MgIn2GeO6 (R3, No. 146) by ML-r²SCAN shifted to the HSE06 gap => n(0) 1.9
RhBr2I (Fddd, No. 70) by ML-r²SCAN+rVV10 shifted to the HSE06 gap => n(0) 2.6
TlWO2(PO4) (Fddd, No. 70) by ML-r²SCAN shifted to the HSE06 gap => n(0) 2.0
ZrAsTe3 (C2/m, No. 12) by ML-r²SCAN shifted to the HSE06 gap with spin–orbit coupling => n(0) 4.6
ordered Rb0.5K0.5InF2 (P2/m, No. 10) by ML-r²SCAN+rVV10 shifted to the HSE06 gap => n(0) 1.8
C7H3N2O6Rb (C2/c, No. 15) by ML-r²SCAN+rVV10 shifted to the HSE06 gap => n(0) 1.8
C13H10Cl5NO (P-1, No. 2) by ML-r²SCAN+rVV10 shifted to the HSE06 gap => n(0) 1.8
NdAl3H4C9 (Cm) by ML-r²SCAN shifted to the HSE06 gap => n(0) 2.4
Ca4Ga6Te12S (I-43m) by ML-r²SCAN shifted to the HSE06 gap => n(0) 2.5
KLiHfS3 (C2/m) by ML-r²SCAN shifted to the HSE06 gap => n(0) 2.3
Pu(SeO3)2 (P2_1/c, No. 14) by ML-r²SCAN+U shifted to the HSE06 gap => n(0) 2.0
C10H14NO5As (P2_1, No. 4) by ML-r²SCAN+rVV10 shifted to the HSE06 gap => n(0) 1.7